ML-r2SCAN gives La3YS6 (Pnma) a predicted least direct gap slope with log volume of 2.6 eV.
ML-r2SCAN+rVV10 gives Ho3AuSiSe7 (P63) (remark: 4f levels left out) a predicted least direct gap slope with log volume of 2.1 eV.
ML-r2SCAN+U+rVV10 predicts that ZnW2Cl10 (Cc) has a predicted least direct gap slope with log volume of 0.6 eV.
ML-r2SCAN+U gives La3Si2O7Cl3 (P21) a predicted least direct gap slope with log volume of -4.2 eV.
ML-r2SCAN+U gives Rb2NaMnF6 (C2/m) a predicted least direct gap slope with log volume of 0.4 eV.
ML-r2SCAN+U gives orthorhombic La2TiO5 a predicted least direct gap slope with log volume of -1.5 eV.
ML-r2SCAN predicts that ZrGeCl2F2 (P41212) has a predicted least direct gap slope with log volume of 0.9 eV.
ML-r2SCAN gives RaPtRhO6 (P312) a predicted least direct gap slope with log volume of 0.0 eV.